The numbers that follow are not calculations or measurements: all are machine-learned estimates of what the specified method would give. Some random noise has been added.

With exchange and correlation described by ML-predicted HSE06, the complex binding energy for neutral pair from neutral constituents (positive = bound) for the S-F pair (S_O–F_i) in rutile titania (P42/mnm) is 1.6 eV.
[ML-predicted HSE06] The pair binding energy (neutral pair from neutral constituents, positive if bound) for the Cu_i–H_i pair in diamond cubic silicon (Fd-3m, No. 227) is about 0.9 eV.
Within the ML-predicted HSE06 approximation, the binding energy (positive if they attract) (between neutral defects) for a complex of a phosphorus substitutional on oxygen and interstitial molybdenum in C-type O3Sc2 takes the value 3.70 eV.
Evaluating the binding energy (neutral defects, positive if bound) for the complex formed by interstitial Sc and Sn-site Ba in α-tin monoxide (P4/nmm, No. 129) with ML-predicted HSE06 gives 0.8 eV.
